Formula & Space group & Method & Result \\
\hline
Be4Zn4PoTe7 & No. 216 & ML-r2SCAN+rVV10 & shear modulus of elasticity 32.0 GPa \\
Rb2Se & No. 225 & ML-HSE & estimated energy gap 2.71 eV \\